# Learned estimates of DFT results for real and hypothetical materials (not first-principles results)

We ran ML-r2SCAN+rVV10 on Cs2Nb3Sb3 (P-6m2) and found that its elastic shear modulus is 16.6 GPa.